1. tetragonal FeInSe₂ [P-4m2]: ML-r²SCAN vibrational free energy (600 K) -203 meV/atom
2. cubic Ag₃Au₄Bi₆S₁₄Te₂ [Fd-3m]: ML-r2SCAN+rVV10 vibrational free energy (600 K) -206 meV/atom
3. tetragonal BaFMnSb [P4/nmm]: ML-r²SCAN vibrational free energy (600 K) -182 meV/atom
4. VAs3PO12 [I-43m]: ML-r2SCAN+U vibrational free energy (600 K) -18 meV/atom
5. GaGeAsS [P3m1]: ML-r2SCAN+rVV10 vibrational free energy (600 K) -141 meV/atom
6. triclinic BiMgO₅V [P-1]: ML-r²SCAN vibrational free energy (600 K) -49 meV/atom
7. monoclinic AlK₃Lu₂Mo₄O₂₄S₂ [C2/c]: ML-r²SCAN vibrational free energy (600 K) -47 meV/atom
8. ScPS4 [P-1]: ML-r2SCAN+rVV10 vibrational free energy (600 K) -94 meV/atom
9. rhombohedral Hg₈P₈TiZr₃ [R-3]: ML-r²SCAN vibrational free energy (600 K) -195 meV/atom
10. monoclinic AgBiO₂ [P2₁/m]: ML-r2SCAN+rVV10 vibrational free energy (600 K) -130 meV/atom
11. orthorhombic Ag₅SbSe₄ [Immm]: ML-r²SCAN vibrational free energy (600 K) -265 meV/atom
12. orthorhombic CdHg₃Mg₈Te₁₂ [Fdd2]: ML-r²SCAN vibrational free energy (600 K) -218 meV/atom